| crystal | space group | method | result |
|---|---|---|---|
| V₄MoSe₉S | R3m | ML-r²SCAN+rVV10 | bulk modulus 44 GPa |
| LaY₂Cd | P4/mmm | ML-r2SCAN | plasma frequency 3.1 eV |